Within ML-r2SCAN+rVV10 with HSE06 band edges, F-43m GaP(110) contacted by P63/mmc Ta2GaC(0001) (remark: this method failed a lab check) is found to have an electron barrier of 0.94 eV.
Within ML-r2SCAN, the (10-13) surface of La3SbN [P63/mmc] is found to have a surface energy of 0.75 J/m².